However they are worded, all statements below give machine-learned estimates of the named method's results, not calculations or measurements. Some random noise has been added.

When Pd(111) on MoC(10-10) with 1/3 ML of boron trapped beneath the film (remark: not checked against measurements) is treated with estimated r²SCAN, the relaxed interfacial work of separation is 2.4 J m-2.
Note that the estimated r²SCAN film-substrate work of separation (including relaxation, with the impurity remaining on the surface where it is more stable) for the Cu(111)/LaGaO3(100) boundary decorated with a sheet density of 9.4e14 nitrogen atoms per cm² (remark: not checked against measurements) is 0.18 J m-2.
At the estimated r²SCAN+rVV10 level, the work of separation for an overlayer of Pd(001) on MoO2(-101) with 6.8 atoms/nm² of chlorine at the buried interface (remark: this method has passed no lab check, and failed one on pairs that react) is 0.48 J m-2.
The table lists the estimated r²SCAN+rVV10 relaxed separation work (lower of the values for leaving the impurity on the film or on the substrate) for tetragonal zirconia-type ZrO2(001) coated with Pd(111), with 14.2 atoms/nm² of chlorine at the boundary (remark: this method failed a lab check: a work of adhesion's change between two substrates) as about 0.7 J m-2.
In the estimated r²SCAN+rVV10 description of a layer of Rh(111) on a substrate of ZnO(10-10) with oxygen at an areal density of 7.0 nm^-2 sandwiched between them (remark: this method failed a lab check: a work of adhesion's change between two substrates), the interfacial work of separation (both surfaces relaxed, impurity retained by the one that binds it more strongly) is about 0.7 J m-2.
